These calculated values have been blurred a little, so none is exact

Calculations on the Si_Hf–Nb_Hf center in m-HfO2 with approximate HSE06 (remark: some electrons of Si_Hf(-2) may be the host's own) yield a binding energy of the complex ((Nb_Hf–Si_Hf) (q = -3) from Nb_Hf (q = -1) + Si_Hf (q = -2), positive if bound) of 0.02 eV.
With approximate HSE06, we obtain for Al on Hf's site next to W on Hf's site in HfZrO4 (Pc) (an ordered alloy) (remark: some electrons of Al_Hf–W_Hf(-5) may be the host's own; Al_Hf–W_Hf(-5) may not be converged; some electrons of W_Hf(-4) may be the host's own) a binding energy of the complex ((Al_Hf–W_Hf) (q = -5) from Al_Hf (q = -1) + W_Hf (q = -4), positive if bound) of -0.03 eV.
Calculations on C on S's site next to C on S's site in 2H-WS2 (P63/mmc) with approximate HSE06 yield a binding energy of the complex ((C_S–C_S) (q = 0) from C_S (q = 0) + C_S (q = 0), positive if bound) of 1.08 eV.